Machine-learning estimates, not calculations

Within estimated HSE06, F at a site normally held by O and Nb substituting for Zn side by side in crystalline InGaZnO4, with Ga and Zn ordered in rows is found to have a binding energy for E_F pinned at the conduction band's bottom of -0.35 eV.
Within ML-predicted r2SCAN, mobile interstitial Mo in the +1 charge state in C (space group Fd-3m) (diamond-cubic) is found to have a diffusion barrier of 2.98 eV.
Mo on interstitial sites [+6] in ZrO2 (monoclinic) was studied in surrogate r2SCAN, where its hopping barrier for long-range diffusion equals 2.29 eV.
Within estimated HSE06, a complex of the O vacancy and an extra, interstitial K atom in β-Ga2O3 (space group C2/m) is found to have a stabilization energy of the pair in v_O(0) + K_i(+1) → v_O–K_i(+1) of 0.22 eV.